Estimated by a model fitted to DFT

1. LiPd(0001) (P-6m2) on top of Ru2Si(100) (Pnma): ML-predicted r2SCAN+rVV10 work of separation 3.31 J m⁻²
2. CoSi2(111) (Fm-3m) on top of TaC(100) (Fm-3m): ML-predicted r2SCAN+rVV10 work of separation 2.31 J m⁻²
3. VP(10-10) (P63/mmc) on top of V3B4(001) (Immm): ML-predicted r2SCAN+rVV10 work of separation 3.77 J m⁻²
4. TaNi3(100) (Pmmn) on top of La(100) (Fm-3m): ML-predicted r2SCAN+rVV10 work of separation 3.2 J m⁻²
5. I-42d CuGaS2(101) on Pm-3m BaSnO3(110): ML-predicted r2SCAN+rVV10 work of separation 1.36 J m⁻²
6. PrPt2(100) (Fd-3m) on top of BaTiO3(100) (P4mm): ML-predicted r2SCAN+rVV10 (remark: this method failed a lab check: work of separation) work of separation 2.73 J m⁻²
7. Fm-3m AgBr(100) on I4/mcm RbN3(001): ML-predicted r2SCAN+rVV10 work of separation 0.23 J m⁻²
8. NiTe2(0001) (P-3m1) on top of Gd3BiO3(20-1) (C2/m): ML-predicted r2SCAN+rVV10 (remark: this method failed a lab check: work of separation) work of separation 1.33 J m⁻²